We used a machine-learned model to estimate what the named method would give for every value below; these are not calculations or measurements. Some random noise has been added.

The ML-r2SCAN value of the segregation energy (dopant energy at the best interface site minus that inside the semiconductor) for an interface between Er5Si3 and Si(111) containing a single Sb atom replacing Si (remark: an idealized interface) is about -2.1 eV.
The predicted segregation energy (minimum dopant energy over interface sites minus its energy within the semiconductor) for interstitial Nb placed at the TiSi-on-SiGe(110) interface (remark: an idealized interface), using ML-r2SCAN, is about -2.6 eV.
In the case of Ge on the Si sublattice at the interface of Nb3Rh on Si(110) (remark: an idealized interface), the minimum segregation energy (interface minus semiconductor interior, at the most favourable site) from ML-r2SCAN is about -0.01 eV.
For a system consisting of one As atom in place of a host Si atom at the Si(111) face beneath a layer of Y5Ge3 (Mn5Si3 type) (remark: an idealized interface), the ML-r2SCAN dopant segregation energy is -1.4 eV.
Within ML-r2SCAN, the interface segregation energy (referenced to the dopant inside the semiconductor, negative if the best interface site attracts it) for interstitial N at the junction of PtSi and Ge(111) (remark: an idealized interface) comes to about -1.7 eV.
For the ScGe/Si(110) interface with one H atom in an interstitial position (remark: an idealized interface), the interface segregation energy expected from ML-r2SCAN is -1.24 eV.
